# Predictions of a model fitted to DFT for real and hypothetical materials (not first-principles results)

Calculations on Ca<sub>2</sub>Zn<sub>3</sub>CuP<sub>4</sub> [P-4m2] with ML-r²SCAN yield a figure of merit ρλ along the optimal transport axis of 18.4 ×10⁻¹⁶ Ω m².